Compound & Theory & Remark & Schottky barrier Φ$_n$ [eV] \\
\hline
ScPt$_3$ on top of Si (110), with segregated In & ML-r2SCAN with HSE06 band edges & this method failed a lab check & 0.63 \\
PdTe$_2$ on top of AlAs (001) & ML-r2SCAN with HSE06 band edges & this method failed a lab check & 1.00 \\
YGa on O-terminated diamond(111) & ML-r2SCAN with HSE06 band edges & this method failed a lab check & 4.14 \\
Ti$_5$Te$_4$ on top of 3C-SiC (001) & ML-r2SCAN with HSE06 band edges & this method failed a lab check & 0.25 \\
CuSe$_2$ on top of InAlAs$_2$ (001) & ML-r2SCAN with HSE06 band edges & this method failed a lab check & 0.67 \\
Ti2N on AlP(001) & ML-r2SCAN with HSE06 band edges & this method failed a lab check & 0.65 \\
PtIn$_2$ on top of BP (001) & ML-r2SCAN with HSE06 band edges & this method failed a lab check & 1.30 \\
PdCu on 4H-SiC(0001) & ML-r2SCAN with HSE06 band edges & this method failed a lab check & 1.57 \\
MgCu$_2$ on top of ZnO (0001) & ML-r2SCAN with HSE06 band edges & this method failed a lab check & -0.44 \\
Nb$_3$Au$_2$ on top of O-terminated diamond (110) & ML-r2SCAN with HSE06 band edges & this method failed a lab check & 3.40 \\
ErAu on top of Si (110), with segregated P & ML-r2SCAN with HSE06 band edges & this method failed a lab check; 4f levels left out & 0.38 \\
PdPb$_2$ on top of Si (001), with segregated Zr & ML-r2SCAN with HSE06 band edges & this method failed a lab check & 0.49 \\